compound	symmetry	functional	reflectivity at 550 nm [%]
Mo2NbRh2	C2/m	ML-r2SCAN	63.0